Machine-learning estimates, not calculations

ML-r2SCAN+rVV10 predicts that Ti(0001) on ZrC(110) (rock salt structure) (remark: this method has passed no lab check, and failed one on pairs that react) has a separation work of 4.89 J/m^2.

ML-r2SCAN+rVV10 predicts that BP(110)/PbI2(0001) has an ideal work of separation (W_sep) of 0.2 J/m^2.

ML-r2SCAN+rVV10 gives Im-3m Ra(110) on Pbcn CaNb2O6(010) (remark: this method failed a lab check: work of separation) an ideal work of separation (W_sep) of 0.99 J/m^2.

ML-r2SCAN+rVV10 gives InBi(001)/Hf3Ge(100) an ideal work of separation (W_sep) of 2.04 J/m^2.

ML-r2SCAN+rVV10 gives Cr5B3(001)/Ba3GeO(010) (remark: this method failed a lab check: work of separation) an ideal work of separation (W_sep) of 1.58 J/m^2.

ML-r2SCAN+rVV10 gives Pm-3m RuAl(100) on Pm-3m ScF3(100) (remark: this method failed a lab check: work of separation) an ideal work of separation (W_sep) of 0.8 J/m^2.

ML-r2SCAN+rVV10 predicts that Fm-3m K2Se(111) on I-4 InPS4(100) has an ideal work of separation (W_sep) of 0.28 J/m^2.

ML-r2SCAN+rVV10 gives Pm-3m BaZrO3(100) on F-43m ZnSe(110) an ideal work of separation (W_sep) of 0.63 J/m^2.